La on Rb's site in Rb2CoPd2S4 in Fmmm was studied in ML-HSE06 (remark: further charges may be stable), where its (0/−1) acceptor level above the valence band equals 1.97 eV.